Estimated by a model fitted to DFT

## HfO2 (space group Pca21), substitutional W on the Hf site paired with an empty Hf lattice site at nearest-neighbour distance
estimated HSE06 results
remark: shallow levels aren't counted
location of ε(0/-2) above the valence band edge: 1.54 eV

## wurtzite GaN (space group P63mc), Be_Ga-Hf_Ga complex
ML-estimated HSE06 results
charge-conserving binding energy for Be_Ga(-1) + Hf_Ga(+1) → Be_Ga–Hf_Ga(0): 0.59 eV

## molybdenite (MoS2) (space group P63/mmc), Ga_S-P_S pair
ML-estimated HSE06 results
association energy for Ga_S(+1) + P_S(-1) → Ga_S–P_S(0): 0.92 eV

## 4H-SiC, complex of a Sc_Si substitution and interstitial Ni
ML-predicted HSE06 results
reaction energy gain for Sc_Si(-1) + Ni_i(+1) → Sc_Si–Ni_i(0): 1.09 eV

## bulk 2H-WS2, nearest-neighbour configuration of the P-on-S substitution and Ge at a site normally held by W
estimated HSE06 results
binding energy when E_F lies at the valence band's top: 0.39 eV

## wurtzite AlN, +3 state of Y in interstitial configuration
ML-predicted r2SCAN results
diffusion barrier: 1.84 eV

## rutile SnO2 (space group P42/mnm), Li_Sn substitution paired with a Cl interstitial
ML-predicted HSE06 results
binding energy (positive if they attract) (Fermi level at mid-gap): 2.75 eV

## tetragonal SrTiO3, nearest-neighbor pair of substitutional Zr on the Ti sublattice and substitutional O on the Ti sublattice
surrogate HSE06 results
equilibrium binding energy at mid-gap: 0.04 eV

## bixbyite In2O3 (space group Ia-3), F_i defect paired with the Na_In substitutional defect at nearest-neighbour distance
estimated HSE06 results
remark: shallow levels aren't counted
E(0/-1) − E_VBM: 0.96 eV

## HfSiO4, I(i) in the +1 charge state, zircon-type
surrogate r2SCAN results
migration energy: 0.33 eV

## α-quartz SiO2, V_Si-Cu_i complex
estimated HSE06 results
complex binding energy, v_Si(-2) + Cu_i(+1) → v_Si–Cu_i(-1): 5.23 eV

## monoclinic ZrO2, single Zr vacancy adjacent to C at a site normally held by O
estimated HSE06 results
remark: shallow levels aren't counted
+2/0 level relative to the VBM: 2.76 eV

## bulk hexagonal BN, single Cu interstitial paired with one B atom in place of a host N atom at nearest-neighbour distance
ML-estimated HSE06 results
binding energy in the neutral charge state: 3.92 eV

## orthorhombic NiSi, Li on Si moving with a neighbouring V_Si
surrogate r2SCAN results
migration barrier: 1.6 eV

## ceria (CeO2) (space group Fm-3m), substitutional Fe on the Ce sublattice paired with Mg replacing a Ce atom
surrogate HSE06 results
binding energy of the neutral pair: 0.84 eV

## zinc-blende ZnS, interstitial Sb atoms in charge state +1
ML-predicted r2SCAN results
rate-limiting migration barrier: 0.69 eV

## gallium arsenide, complex formed by a B-on-Ga substitution and vanadium in an interstitial position
surrogate HSE06 results
binding energy (positive if they attract) (Fermi level at the conduction band's bottom): 0.26 eV

## hexagonal La2O3 (space group P-3m1), complex of Si at a site normally held by La and Si on the La sublattice at nearest-neighbour separation
estimated HSE06 results
remark: shallow levels aren't counted
CBM-referenced depth of ε(+2/0): 0.87 eV

## anatase TiO2, extra C atom between lattice sites next to the Sb-on-Ti substitution
surrogate HSE06 results
energy gain upon Sb_Ti(+1) + C_i(+4) → Sb_Ti–C_i(+5): -0.37 eV

## Si2N2O (space group Cmc21), F_O-Ta_Si pair
ML-estimated HSE06 results
remark: shallow levels aren't counted
ε(-1/-2) − E_V: 5.49 eV

## zinc-blende ZnSe, nearest-neighbour configuration of one F atom in place of a host Se atom and the In_Zn substitutional defect
ML-predicted HSE06 results
remark: shallow levels aren't counted
thermodynamic charge transition level (+2/0) from the valence band: 1.58 eV

## rhombohedral LaAlO3 (space group R-3c), nearest-neighbour pair of the Zr_La substitutional defect and Na substituting for Al
ML-HSE06 results
binding energy (positive if they attract) (Na_Al(-2) + Zr_La(0) → Na_Al–Zr_La(-2)): 0.39 eV

## silicon, interstitial Ta atoms, q = +2
ML-r2SCAN results
activation energy for migration: 2.14 eV

## crystalline InGaZnO4, with Ga and Zn ordered in rows, Re_In-V_In pair
ML-predicted HSE06 results
remark: shallow levels aren't counted
transition level for +2/+1 relative to the VBM: 0.5 eV